Surrogate-model predictions

ML-G0W0 with spin-orbit coupling predicts that CuGaGeP₃ (space group No. 123) has an estimated VBM–CBM gap of 0.47 eV.
ML-DFT-HSE06 gives Ni₂SnTe₃ (space group No. 7) an estimated VBM–CBM gap of 0.00 eV.